Values estimated by a neural network for possibly hypothetical materials (not calculations)

We ran ML-r2SCAN+rVV10 on Rh(100)/monolayer SnS and found that its W_ad (unrelaxed) is 3.02 J m-2. When a-Al0.7Sn0.3O2/GaN is calculated with ML-r2SCAN with hybrid band edges (remark: a learned potential made the glass; this method failed a lab check), the conduction band offset (CBO, barrier for electrons) is 0.53 eV. We ran ML-PBEsol on B2 Ge3 Hf4 Pa12 Ti9 [C2/m] and found that its ΔE_f is -0.18 eV atom⁻¹. When the interface between crystalline HfTiC2 and a-ZrO2, with 7 O/nm² at the interface is calculated with ML-r2SCAN (remark: a learned potential made the glass), the W_sep (unrelaxed) is 3.42 J m-2. When the (331) facet of In1 O3 Ta1 [Fd-3m] is calculated with ML-r2SCAN, the surface energy is 0.83 J m-2. When the PtSn/GaN(0001) contact is calculated with ML-r2SCAN, the energy per unit interface area is 1.64 J m-2. We ran ML-r2SCAN on the (100) facet of Be3 Cr1 [Pm-3m] and found that its surface energy is 2.81 J m-2. We ran ML-r2SCAN+U and HSE06 on As2 Ca1 Cr1 O7 [P-1] and found that its static ε_r is 9.4. When NiAl on AlGaN2(000-1) is calculated with ML-r2SCAN, the energy per unit interface area is 1.35 J m-2. When amorphous Si63Y24Al13 oxynitride with 27% N is calculated with ML-r2SCAN (remark: a learned potential made the glass), the estimated E_gap (incl. tail states) is 3.69 eV. We ran ML-r2SCAN+rVV10 on As3 Ca3 Ga1 [Cmce] and found that its hole mass is 0.64 m0. When bilayer FeTeS3 is calculated with ML-r2SCAN+rVV10 (remark: this method failed a lab check), the work of separation is 0.343 J m-2. When Be2 O1 Se1 [P3m1] is calculated with ML-r2SCAN, the average electron effective mass is 0.42 m0. We ran ML-r2SCAN with HSE06 band edges on the IrO2/Si(110) contact (remark: this method failed a lab check) and found that its E_c − E_F at the interface is 0.46 eV. When B33Ni42W25 metallic glass is calculated with ML-r2SCAN (remark: a learned potential made the glass; the modulus is about 15% above a fully relaxed glass's), the tensile modulus is 214 GPa. When a-Hf0.84Zr0.08La0.08O1.96 is calculated with ML-r2SCAN+rVV10 (remark: a learned potential made the glass), the tensile modulus is 141 GPa. We ran ML-r2SCAN on Ba2PH15C8O9 [P-62m] and found that its bulk modulus is 35.7 GPa. When Hf1 Sn1 Sr2 [Cmcm] is calculated with ML-PBEsol, the modulus of rigidity is 20.0 GPa. When PdPt2Al6 [P-3m1] is calculated with ML-r2SCAN, the estimated E_g is 0.00 eV. We ran ML-r2SCAN with HSE06 band edges on the Zr3Au/α-Ga2O3(0001) contact (remark: this method failed a lab check) and found that its E_c − E_F at the interface is -0.04 eV. We ran ML-HSE06 on the (11-1) surface of SrMoO4 [C2/m] (from the bulk band edges) and found that its ionization energy is 7.58 eV. We ran ML-r2SCAN+rVV10 with HSE06 band edges on Ag(111) on YPO4(100) (zircon structure) and found that its E_c − E_F at the interface is 3.57 eV. When Mn1 N3 Rb3 [C2/m] is calculated with ML-HSE06, the estimated E_g is 1.76 eV. We ran ML-r2SCAN with HSE06 band edges on the HfSn/Si(111) contact (remark: this method failed a lab check) and found that its E_c − E_F at the interface is 0.30 eV. When a K dopant on a Cd site in Cd3 O8 P2 [P21/c] is calculated with ML-DD-RSH-CAM (remark: further charges may be stable), the transition level ε(0/1−) measured from the VBM is 2.02 eV. We ran ML-r2SCAN on the (0001) facet of F6 Ga3 Na1 O2 [P-3m1] and found that its ionization energy is 7.45 eV. We ran ML-r2SCAN on Hg3 Mg8 Tc1 Te12 [P1] and found that its bulk modulus is 37.9 GPa. We ran ML-r2SCAN+rVV10 on a-ZnO-MgO-In2O3 (38 mol% MgO and 11.7 mol% In2O3, balance ZnO) (remark: a learned potential made the glass) and found that its formation energy per atom is -1.99 eV atom⁻¹. We ran ML-r2SCAN with HSE06 band edges on the TiZn3/GaP(001) contact (remark: this method failed a lab check) and found that its E_c − E_F at the interface is 1.04 eV. We ran ML-r2SCAN+U+rVV10 on Rb2VF6 [Immm] and found that its estimated E_g is 1.47 eV. When a-Ge26Se53Si21 is calculated with an ML model of a learned potential, the ρ is 3.82 g/cc. We ran ML-r2SCAN on a neutral vacant N site in Al1 N1 S2 Ti1 [P-42m] (at the N-rich extreme) and found that its energy of formation is 3.33 eV.